Cu (Fm-3m), dilute Co solute | ML-r²SCAN | heat of solution from its element 0.53 eV
Ca (Im-3m), dilute Zn solute | ML-r²SCAN | heat of solution from its element 0.24 eV